Task: estimate the ML-r2SCAN result for the (110) facet of BeSiAs2 in I-42d.
Answer: r²SCAN adsorption energy of O -0.21 eV

Task: estimate the ML model of the study of adsorption in HSE06 (starting from r2SCAN's structures) result for the (001) facet of CsSmPdO3 in C2/m.
Answer: energy of adsorption of CO from the Heyd–Scuseria–Ernzerhof (HSE06) functional -0.35 eV

Q: What does an ML model of the study of adsorption in HSE06 (starting from r2SCAN's structures) give for the (121) surface of La5P4S in Immm?
A: The H adsorption energy (HSE06) is 0.29 eV.

Task: estimate the ML-RPBE result for the (10-10) facet of AuHf in P63/mmc.
Answer: DFT (RPBE) adsorption energy for N* -2.19 eV

Q: What does an ML model of the study of adsorption in HSE06+D4 (starting from r2SCAN's structures) give for the (112) facet of Sc6Rh5Ga in Immm?
A: The hydrogen adsorption energy E_ads at the HSE06-D4 level is -1.05 eV.

Task: estimate the ML model of the study of adsorption in HSE06 (starting from r2SCAN's structures) result for the (30-1) facet of Mg2Ge2AsP3 in C2.
Answer: energy of adsorption of CO from the Heyd–Scuseria–Ernzerhof (HSE06) functional -0.50 eV

Q: What does an ML model of the study of adsorption in HSE06 (starting from r2SCAN's structures) give for the (331) facet of WMn5 in F-43m?
A: The O adsorption energy (HSE06) is -1.72 eV.

Q: What does an ML model of the study of adsorption in HSE06+D4 (starting from r2SCAN's structures) give for the (10-1) facet of Li3CuZn in P21/m?
A: The E_ads of OH (HSE06+D4) is -2.00 eV.

Task: estimate the ML-r2SCAN result for the (20-1) facet of AsS2 in C2/m.
Answer: r²SCAN adsorption energy of H 0.49 eV

Task: estimate the ML-RPBE result for the (101) surface of RhB4 in Pnnm.
Answer: DFT (RPBE) adsorption energy for O* -0.76 eV

Task: estimate the ML-RPBE result for the (0001) facet of Ca3Y3MnSe8 in R-3m.
Answer: DFT (RPBE) adsorption energy for H* 0.13 eV

Task: estimate the ML-r2SCAN result for the (101) facet of RhNi in P4/mmm.
Answer: adsorption energy of NH3 calculated with the r²SCAN functional -0.94 eV

Task: estimate the ML-RPBE result for the (111) facet of Sr3Co2AlRu6 in Cmmm.
Answer: ΔE_ads(CO) at the RPBE level -2.29 eV

Q: What does an ML model of the study of adsorption in HSE06 (starting from r2SCAN's structures) give for the (010) facet of CuCdTiO4 in Pnma?
A: The energy of adsorption of OH from the Heyd–Scuseria–Ernzerhof (HSE06) functional is 1.25 eV.

Q: What does an ML model of the study of adsorption in HSE06+D4 (starting from r2SCAN+rVV10's structures) give for the (010) facet of Rh3Au2 in Cmcm?
A: The oxygen adsorption energy E_ads at the HSE06-D4 level is 2.87 eV.

Q: What does an ML model of the study of adsorption in HSE06 (starting from r2SCAN+rVV10's structures) give for the (301) facet of BaNd2CoS5 in I4/mcm?
A: The S adsorption energy (HSE06) is 0.06 eV.

Task: estimate the ML-RPBE result for the (31-1) facet of Y2Al3Ge2 in C2/m.
Answer: DFT (RPBE) adsorption energy for H* -0.25 eV

Task: estimate the ML-RPBE result for the (100) facet of CrCa in P4/mmm.
Answer: DFT (RPBE) adsorption energy for O* -2.60 eV

Q: What does ML-r2SCAN give for the (001) surface of Bi3Ru2O7 in P1?
A: The r²SCAN adsorption energy of H is -0.37 eV.

Task: estimate the ML-RPBE result for the (001) surface of Zr12As12Rh19N3 in C2/m.
Answer: ΔE_ads(CO) at the RPBE level -1.24 eV

Q: What does an ML model of the study of adsorption in HSE06 (starting from r2SCAN's structures) give for the (0001) surface of Zr3Ge2O2 in R-3m?
A: The H adsorption energy (HSE06) is 0.06 eV.

Q: What does ML-RPBE give for the (001) facet of LaRhNi2 in Pmma?
A: The DFT (RPBE) adsorption energy for H* is -0.63 eV.

Task: estimate the ML-r2SCAN result for the (100) facet of CoIrBe2 in Fm-3m.
Answer: adsorption energy of CH3 calculated with the r²SCAN functional 0.10 eV

Q: What does ML-BEEF-vdW, on RPBE's structures give for the (001) surface of Nd2ZnIr2 in Immm?
A: The adsorption energy ΔE_H calculated with the BEEF-vdW functional is -0.42 eV.

Task: estimate the ML-r2SCAN result for the (310) surface of Li2ZnGa in P-43m.
Answer: adsorption energy of CO calculated with the r²SCAN functional -0.80 eV

Task: estimate the ML-RPBE result for the (130) facet of La3MnS6 in Cmc21.
Answer: DFT (RPBE) adsorption energy for N* 1.15 eV

Task: estimate the ML-r2SCAN result for the (0001) facet of Sc2Nb2AlC3 in P-6m2.
Answer: r²SCAN adsorption energy of F -3.35 eV

Task: estimate the ML model of the study of adsorption in HSE06+D4 (starting from r2SCAN's structures) result for the (001) facet of Nd2Ir in Pnma.
Answer: nitrogen adsorption energy E_ads at the HSE06-D4 level -1.42 eV

Task: estimate the ML-BEEF-vdW, on RPBE's structures result for the (01-12) facet of Rh2TaPt in R-3m.
Answer: adsorption energy ΔE_C calculated with the BEEF-vdW functional 1.91 eV

Task: estimate the ML model of the study of adsorption in HSE06 (starting from r2SCAN's structures) result for the (112) facet of Ca2TaRu2 in I4/mmm.
Answer: H adsorption energy (HSE06) -0.98 eV

Task: estimate the ML model of the study of adsorption in HSE06+D4 (starting from r2SCAN's structures) result for the (219) facet of YV2Fe4 in I4/mmm.
Answer: E_ads of CO (HSE06+D4) -2.89 eV

Task: estimate the ML-RPBE result for the (20-21) facet of CdGa6GeAs8 in P-6m2.
Answer: DFT (RPBE) adsorption energy for H* 0.01 eV